## SrSi/Ga2AsSb(110) contact
ML-r²SCAN results
γ_int: -0.5 J/m²

## Cr3Si/InAlAs2(110) contact
ML-r²SCAN results
γ_int: 2.1 J/m²

## ErAu2/AlGaSb2(110) contact
ML-r²SCAN results
γ_int: 0.4 J/m²

## Ti3SiC2 on 3C-SiC(110)
ML-r²SCAN results
γ_int: 1.1 J/m²

## LaSe/Ge(111) contact
ML-r²SCAN results
γ_int: 0.5 J/m²

## TiN/AlSb(001) contact
ML-r²SCAN results
γ_int: 1.5 J/m²

## HfPd3/AlGaN2(10-10) contact
ML-r²SCAN results
γ_int: 1.7 J/m²

## TiZn3 on AlGaN2(0001)
ML-r²SCAN results
γ_int: 0.1 J/m²